formula & space group & case & theory & result \\
\hline
BaZnSi & P63/mmc & Si and Zn on each other's sites, charge: 0 & ML-r²SCAN & formation energy of a close antisite pair 0.7 eV \\
Ir1 Pa1 S4 & #10 & - & ML-r2SCAN+rVV10 & E_form -1.2 eV per atom \\